Compound & Space group & Case & Theory & Remark & Result \\
\hline
Pnma TaVO5(101) on Pbca PdSe2(001) & - & - & ML-r²SCAN+rVV10 & this method failed a lab check & interface separation energy 0.20 J/m2 \\
Ge0.96875Sn0.03125/In0.5Al0.1875Ga0.3125P on InP(001) & - & - & ML-HSE06 + SOC & this method failed a lab check & valence-band offset (Ge$_{0.96875}$Sn$_{0.03125}$ minus In$_{0.5}$Al$_{0.1875}$Ga$_{0.3125}$P) 1.01 eV \\
LaCu$_{2}$(0001) [P6/mmm] on In(101) [I4/mmm] & - & - & ML-r²SCAN+rVV10 & this method failed a lab check & interface separation energy 2.06 J/m2 \\
CaSnO$_{3}$(001) [Pnma] contacted by Ir$_{2}$Si(010) [Pnma] & - & - & ML-r²SCAN+rVV10 with HSE06 band edges & this method failed a lab check & n-type SBH 0.66 eV \\
non-crystalline Si–Ta–Y–O–N (17 at.% Si, 11.3 at.% Ta, 7.1 at.% Y, 47.8 at.% O and 16.8 at.% N) & - & - & ML-HSE06 & a learned potential made the glass & predicted band gap E$_{g}$ including band-tail states 3.80 eV \\
Cu2O & Pn-3m & Cr on Cu's site & ML-HSE06 & further charges may be stable & (+/0) donor level above the valence band 0.92 eV \\
KLuS$_{2}$(0001) [R$\bar{3}$m] on CdCN$_{2}$(01$\bar{1}$2) [R$\bar{3}$m] & - & - & ML-r²SCAN+rVV10 with HSE06 band edges & - & valence-band offset (KLuS$_{2}$ minus CdCN$_{2}$) 2.55 eV \\
Al5 Bi9 S21 & #146 & (0001) surface plane & ML-r2SCAN & - & surface formation energy 0.25 J/m2 \\